Estimated by a model fitted to DFT

crystal & system & theory & result \\
\hline
monoclinic ZrO2 & Mn at a Zr site beside I replacing an O atom & surrogate HSE06 & fixed-charge binding energy (q = +4) 0.34 eV \\
bromellite (BeO) & Si substituting for O immediately neighbouring a single Cl atom replacing O & ML-estimated HSE06 & stabilization energy of the pair in Cl_O(+1) + Si_O(0) → Cl_O–Si_O(+1) 0.78 eV \\
monoclinic HfO2 & Fe_Hf-Sc_Hf pair & ML-estimated HSE06 & stabilization energy of the pair in Fe_Hf(+1) + Sc_Hf(0) → Fe_Hf–Sc_Hf(+1) 0.32 eV \\
4H-SiC & Cd substituting for Si and S at a site normally held by C on neighbouring sites & estimated HSE06 & binding energy (positive if they attract) (Cd_Si(-1) + S_C(+2) → Cd_Si–S_C(+1)) 1.68 eV \\